A machine-learned model estimated all of the following values to approximate the stated functional; they are not calculations or measurements. Some random noise has been added.

The ML-estimated r2SCAN segregation energy (dopant energy at the best interface site minus that inside the semiconductor) for the Pt2Si/Si(111) interface with interstitial O (remark: an idealized interface) is about 0.04 eV.
This section concerns SiGe (F-43m) with Cr substituting for Si sitting right next to a single Be atom replacing Si, whose defect binding energy (pair and separate parts all uncharged, positive means bound) in ML-estimated HSE06 is 0.5 eV.
Note on germanium containing one O atom in an interstitial position attached to a vacancy decorated with three Sn on adjacent substitutional sites: capture energy (drop in energy on adding one neutral interstitial to the neutral cluster) with ML-estimated HSE06 is 0.96 eV.
Evaluating the segregation energy (negative when the best interface site is more stable than a site inside the semiconductor) for an interface between Sr (fcc) and Ge(001) containing substitutional Be on the Ge site (remark: an idealized interface) with ML-estimated r2SCAN gives about -1.1 eV.
Density functional theory with ML-estimated HSE06 puts the defect-defect binding energy for a single Se atom replacing Si with Mg on the Si sublattice as its nearest neighbour in silicon (remark: all defects neutral) at about 3.2 eV.
The predicted work of separation after relaxation for an interface holding F at 11.1 atoms per nm² between W(110) and Si-ended Ti3SiC2(0001) (312 MAX structure) (remark: not checked against measurements), using ML-estimated r2SCAN, is about 1.10 J/m².
